These calculated values have been blurred a little, so none is exact

{"formula": "monoclinic HfO2", "sg": "P21/c", "case": "Mg on Hf's site next to Ti on Hf's site", "xc": "approximate HSE", "complex binding energy (energy cost of separating the pair) for neutral defects [eV]": 0.12}